Estimated by a model fitted to DFT

NiSi₂(111)/BaTe(100) stack by ML-estimated r2SCAN+rVV10 (remark: this method failed a lab check: work of separation) → work of separation 0.63 J/m2
Pt(001) on MgAl2O4(001) (spinel structure) by ML-estimated r2SCAN+rVV10 (remark: this method failed a lab check: a work of adhesion's change between two substrates) → work of separation 1.13 J/m2
Te₂O₅(001)/ZnV₂O₆(001) stack by ML-estimated r2SCAN+rVV10 → work of separation 0.83 J/m2
V(110)/cubic CuI(111)A stack by ML-estimated r2SCAN+rVV10 (remark: this method failed a lab check: work of separation) → work of separation 1.3 J/m2
Fm-3m Li2O(111) on R-3 ScCl3(0001) by ML-estimated r2SCAN+rVV10 → work of separation 0.26 J/m2
Pd₁₆S₇(110)/Ir₃Ge₇(110) stack by ML-estimated r2SCAN+rVV10 → work of separation 2.89 J/m2
R-3m CuAlO2(01-12) on P4/nmm LaOCl(001) by ML-estimated r2SCAN+rVV10 → work of separation 0.43 J/m2
Nb₂AlC(101̄0)/SnO₂(100) stack by ML-estimated r2SCAN+rVV10 (remark: this method failed a lab check: work of separation) → work of separation 2.24 J/m2
Li₃NbO₄(110)/NaBr(110) stack by ML-estimated r2SCAN+rVV10 → work of separation 0.49 J/m2
Ga₂Se₃(010)/CuBr(110) stack by ML-estimated r2SCAN+rVV10 → work of separation 0.79 J/m2
LuVO₄(100)/CdSnAs₂(101) stack by ML-estimated r2SCAN+rVV10 → work of separation 0.46 J/m2
Fm-3m SrCl2(110) on R-3m RbErS2(10-14) by ML-estimated r2SCAN+rVV10 → work of separation 0.51 J/m2